Machine-learning estimates, not calculations

ML-estimated HSE06 predicts that Sr on B's site next to interstitial O in zinc-blende BAs has a binding energy (positive if they attract) (Fermi level at mid-gap) of 0.54 eV.
ML-predicted r2SCAN gives Re on interstitial sites in the +3 charge state in BeO (wurtzite) an activation energy for migration of 2.47 eV.
ML-estimated HSE06 predicts that a N atom at an interstitial site beside a F interstitial in diamond cubic Si [Fd-3m] has a binding energy with the Fermi level at the conduction band's bottom of 1.47 eV.
ML-predicted HSE06 predicts that the Ca_Ga-Cd_Ga pair in In0.5Ga0.5As, with In and Ga in alternate (001) planes (the real alloy is mostly random) has a stabilization energy of the pair in Ca_Ga(-1) + Cd_Ga(-1) + 2 h⁺ → Ca_Ga–Cd_Ga(0) of -0.03 eV.
surrogate HSE06 predicts that a complex of Te in place of one P atom and an extra, interstitial Mn atom in zinc-blende GaP (remark: shallow levels aren't counted) has a transition level for +2/+1 relative to the VBM of 0.85 eV.
estimated HSE06 gives the V_Hf-V_Hf complex in ferroelectric orthorhombic HfO2 a complex binding energy with E_F at the host's own trapped hole's level of 1.51 eV.
estimated HSE06 gives Fe on the Zn site paired with a Zn vacancy carrying total charge -3 in zinc-blende ZnSe a hopping barrier for long-range diffusion of 1.32 eV.
ML-predicted HSE06 gives a Si_La substitution paired with Si in place of one La atom in hexagonal La2O3 a binding energy associated with Si_La(+1) + Si_La(+1) → Si_La–Si_La(+2) of 0.33 eV.
ML-predicted HSE06 predicts that a vacant O site beside As substituting for Zr in baddeleyite (ZrO2) (remark: shallow levels aren't counted) has a -1/-2 charge-state transition energy above the VBM of 4.41 eV.
estimated HSE06 gives a complex of Ca occupying one Al site and the C_O substitutional defect at nearest-neighbour separation in rhombohedral LaAlO3 a binding energy of the pair in charge state +3 of 1.45 eV.
ML-HSE06 predicts that Si substituting for C paired with an extra, interstitial Cl atom in 4H-SiC [P63mc] has a fixed-charge binding energy for Si_C(0) + Cl_i(-1) → Si_C–Cl_i(-1) of 0.22 eV.
estimated HSE06 predicts that a complex of germanium replacing an yttrium atom and substitutional strontium on the yttrium sublattice in cubic Y2O3 [Ia-3] has a reaction energy gain for Ge_Y(-2) + Sr_Y(-1) → Ge_Y–Sr_Y(-3) of -0.34 eV.
ML-predicted r2SCAN predicts that Br_i with charge +1 in YF3 [Pnma] (orthorhombic) has a migration barrier of 0.91 eV.
surrogate r2SCAN gives O_Si with a neighbouring V_Si in NiSi2 (fluorite-type) a long-range migration barrier of 1.64 eV.
surrogate HSE06 predicts that Sr on Ga's site next to Zn on Ga's site in zinc-blende GaSb [F-43m] has a stabilization energy of the pair in Sr_Ga(-1) + Zn_Ga(-1) + 2 h⁺ → Sr_Ga–Zn_Ga(0) of 0.07 eV.
surrogate HSE06 predicts that La on Zn's site next to a vacancy of Zn in zincite (ZnO) has a complex binding energy for total charge +1 of 0.87 eV.